## YNb3Ni3BIr5 (space group P4mm)
ML-r2SCAN meta-GGA results
λ at the reflectance dip: 567 nm